Estimated by a model fitted to DFT

crystal; symmetry; case; functional; remark; result
4H-SiC; -; Cl substituting for C directly beside O occupying one C site; ML-estimated HSE06; shallow levels aren't counted; +2/+1 transition level relative to the CBM (downward) 1.08 eV
HfO2; Pca21; W_Hf-Co_i complex; ML-HSE06; shallow levels aren't counted; energy of the -6/-7 transition above the valence band top 6.03 eV
α-Al2O3; -; Cl on O's site next to Sb on Al's site; ML-HSE06; shallow levels aren't counted; energy of the -1/-3 transition above the valence band top 7.89 eV
monoclinic ZrO2; P21/c; Li on Zr's site next to S on O's site; ML-predicted HSE06; -; binding energy for all-neutral constituents 4.03 eV
diamond cubic silicon; Fd-3m; pair made of interstitial Cl and interstitial vanadium; ML-predicted HSE06; shallow levels aren't counted; (2+/1+) charge transition level above the VBM 0.43 eV
wurtzite GaN; -; K_Ga substitutional defect directly beside one Cu atom in an interstitial position; surrogate HSE06; -; binding energy (attraction positive) for K_Ga(0) + Cu_i(+1) → K_Ga–Cu_i(+1) 1.27 eV
monoclinic Ga2O3; -; Al at a site normally held by Ga with a single Na atom replacing Ga as its nearest neighbour; ML-estimated HSE06; shallow levels aren't counted; transition level for +1/0 relative to the VBM 0.68 eV